Estimates, from a fitted model

For each compound: ML-estimated relative permittivity; ML-estimated thermal conductivity [W/(m K)]; ML-estimated band-gap energy [electron volts]; ML-estimated formation energy [eV per atom]; ML-estimated hardness [GPa]
Zn₂NbTmO₆ = 21.0 2.2 3.68 -2.8 9
Rb1.88Cs0.12Te = 5.8 1.1 3.01 -1.2 0.37
Ti0.25Zr0.25Hf0.1875Te0.0625Sn0.25O2 = 37.8 2.5 3.38 -3.0 9
ISeO = 8.3 1.6 1.88 -0.34 1.4
Mg3LaTa3O12 = 23.4 1.7 4.49 -3.2 10
La3Zn2FeO8 = 26.5 3.2 2.41 -2.8 7.0
CuCa₂Si₂O₇ = 9.4 3.4 3.48 -2.9 8.0
HgLi₂As₄O₁₂ = 9.4 2.3 3.77 -1.5 3.8
CeC₂S₂N₃ = 7.9 3.6 2.92 -0.52 2.8
MgCa₂Ge₂O₇ = 12.8 2.4 5.49 -2.7 5.2
Ba₂TmTa₀.₇₅Nb₀.₂₅La₀.₀₁₆O₆.₀₃₂ = 33.6 2.7 4.05 -3.5 8
Fe₄YbS₆ = 18.7 2.7 0.49 -0.9 2.9
LaGd6TiBi2O10 = 23.0 3.1 0.64 -3.2 6.0
Sr2CuGe2O7 = 8.8 3.0 2.98 -2.3 6.5
TmSbO₄ (P2₁/c) = 13.8 5.5 4.17 -2.7 7.6
WMo₂Fe₂O₈ = 16.3 4.0 0.97 -1.9 6.9